Surrogate-model predictions

We ran ML-r²SCAN on monoclinic Ba8Sr7CaLu8Bi8O48 in Pc and found that its hole mass is 3.6 m_e.

When orthorhombic Ba4Mo2S5O5 in Cmc21 is calculated with ML-r²SCAN, the hole mass is 3.19 m_e.